Estimates, from a fitted model

compound | ML-estimated dielectric constant
BeC4F6 is 2.99
TiBeO3 is 24.7
Ba0.1Sr1.9TbCe0.018NbO6.04 [I4/m] is 30.6
Be3YP3 is 18.8
Nd4CaK2B10O23 is 10.2
CdGeN2 is 11.1
Si0.4Ge0.6O2 is 5.7
SrNaPS4 [Cmcm] is 9.2